compound  space group  system  theory  remark  result
AlInN$_2$(110) [wurtzite (10-10)]/perovskite CaSnO$_3$(010)  -  -  ML-r2SCAN+rVV10 with HSE06 band edges  -  valence band lineup (AlInN$_2$ measured from CaSnO$_3$) 1.48 eV
Li$_2$O$_2$  Cmc2$_1$, no. 36  -  ML-GW (G0W0 from HSE06)  -  estimated band gap 7.17 eV
In0.375Ga0.625P/Cd0.4375Mg0.5625S0.875Te0.125 on Zn0.625Cd0.375Se(001)  -  -  ML-HSE06 + SOC  this method failed a lab check  valence band lineup (In$_{0.375}$Ga$_{0.625}$P measured from Cd$_{0.4375}$Mg$_{0.5625}$S$_{0.875}$Te$_{0.125}$) 0.95 eV
double perovskite Ca$_2$ZnWO$_6$  -  -  ML-r2SCAN  -  electron band mass 2.42 m_e
RbC$_2$Si$_7$O$_6$  P$\bar{1}$, no. 2  -  ML-r2SCAN  -  static k value 7.0
TiSi$_2$As$_8$SeS$_{10}$  Pnma, no. 62  -  ML-r2SCAN+rVV10  -  hole mass 2.79 m_e
Sr5Sb3F  I4/mcm  (100) surface, from the bulk band edges  ML-r2SCAN+rVV10  -  valence band maximum below the vacuum level 2.39 eV
ScHfAs$_2$  R$\bar{3}$m, no. 166  As and Sc on each other's sites, charge: 0  ML-r2SCAN  -  energy cost of swapping two nearby atoms 7.00 eV